Calculated results with some random noise added

* baddeleyite-type HfO2, (Nb_Hf–S_O) defect complex: approximate HSE06 (remark: a level of Nb_Hf–S_O may be missing) transition level above valence band (+3/+1) 1.59 eV
* α-Al2O3 (R-3c, no. 167), (Mg_Al–Y_Al) defect complex: approximate HSE06 transition level above valence band (0/-1) 0.39 eV
* β-Si3N4 (P63/m, no. 176), (P_Si–P_Si) defect complex: approximate HSE06 (remark: some electrons of P_Si–P_Si(-4) may be the host's own; P_Si–P_Si(-4) may not be converged; P_Si–P_Si(-6) may not be converged; some electrons of P_Si–P_Si(-6) may be the host's own) transition level above valence band (-4/-6) 6.16 eV
* w-AlN, (Ga_Al–Zn_Al) defect complex: approximate HSE06 transition level above valence band (0/-1) 1.11 eV
* 4H-SiC, (S_C–S_C) defect complex: approximate HSE06 transition level above valence band (+2/+1) 2.95 eV
* zinc-blende SiGe (F-43m, no. 216), (As_Si–Sb_Si) defect complex, alloy with ordered site occupancy: approximate HSE06 transition level above valence band (+2/+1) 1.37 eV
* rhombohedral LaAlO3 (R-3c), La vacancy: approximate HSE06 transition level above valence band (0/-1) 0.25 eV
* HfZrO4 (Pc), C on O's site next to N on O's site, an ordered alloy: approximate HSE06 (remark: a level of C_O–N_O may be missing) transition level above valence band (0/-1) 4.39 eV
* hafnon (HfSiO4), (La_Hf–La_Hf) defect complex: approximate HSE06 transition level above valence band (-1/-2) 0.72 eV
* c-Si, (Se_Si–F_i) defect complex: approximate HSE06 transition level above valence band (+1/0) 1.09 eV
* wurtzite GaN, (C_Ga–Mn_Ga) defect complex: approximate HSE06 transition level above valence band (+2/+1) 0.75 eV
* wurtzite BeO (P63mc, no. 186), (B_Be–B_Be) defect complex: approximate HSE06 transition level above valence band (+2/0) 5.47 eV